Rough figures, taken from calculations and perturbed at random

{"compound": "w-AlN", "system": "Zr on the Al site beside substitutional Hf on the Al sublattice", "method": "approximate HSE06", "ε(+2/+1) referenced to the valence band edge [eV]": 2.99}
{"compound": "α-Al2O3", "system": "substitutional Mg on the Al site adjacent to the Ga_Al substitutional defect", "method": "approximate HSE06", "+1/0 level below the conduction band minimum [eV]": 7.99}
{"compound": "4H-SiC", "space_group": "P63mc", "system": "P replacing a C atom paired with S replacing a C atom", "method": "approximate HSE06", "binding energy of the complex formed via P_C(+1) + S_C(+2) → P_C–S_C(+3) [eV]": -0.69}
{"compound": "rhombohedral LaAlO3", "system": "+3 state of the Cl_O-V_O pair", "method": "approximate HSE06", "remark": "The guest and the vacancy have formal charges of one sign, so they may repel, and be kept together only by the definition", "diffusion barrier (in all three dimensions) [eV]": 0.82}
{"compound": "HfZrO4", "system": "interstitial Cr in charge state +3, ordered ferroelectric, unpaired electrons: 3", "method": "approximate HSE06", "rate-limiting migration barrier (along [1 0 0]) [eV]": 3.49}
{"compound": "GaN", "space_group": "P63mc", "system": "Ge_Ga + V_Ga complex with charge -2, wurtzite", "method": "approximate r2SCAN", "migration barrier (within the (0 0 1) plane) [eV]": 2.46}
{"compound": "bixbyite In2O3", "space_group": "Ia-3", "system": "Al at an In site next to a Si atom occupying an In site", "method": "approximate HSE06", "binding energy (Fermi level at mid-gap) [eV]": -0.14}
{"compound": "β-Ga2O3", "system": "Cl_O substitution next to a Li atom occupying a Ga site", "method": "approximate HSE06", "stabilization energy of the pair in Cl_O(+1) + Li_Ga(0) → Cl_O–Li_Ga(+1) [eV]": 1.11}
{"compound": "GeO2", "space_group": "P42/mnm", "system": "Sn migration by the interstitial mechanism, rutile, charge +2", "method": "approximate r2SCAN", "remark": "r2SCAN's barrier changed by -0.31 eV from the smaller supercell to the larger, so it may not be converged in the cell's size; In r2SCAN, at the highest saddle, a mostly filled level lies 0.25 eV above the host's conduction edge, so with that method's gap the defect may not hold this charge there", "migration barrier (within the (0 0 1) plane) [eV]": 3.28}
{"compound": "rock-salt TiN", "system": "interstitial He atoms", "method": "approximate r2SCAN", "kinetic barrier to long-range diffusion (in all three dimensions) [eV]": 0.8}
{"compound": "alpha-quartz SiO2", "system": "C on O's site next to C on Si's site", "method": "approximate HSE06", "transition level below conduction band (+2/+1) [eV]": 6.36}
{"compound": "YF3", "system": "Ti atom at an interstitial site carrying total charge +2, orthorhombic, unpaired electrons: 2", "method": "approximate HSE06", "rate-limiting migration barrier (along [0 1 0]) [eV]": 1.07}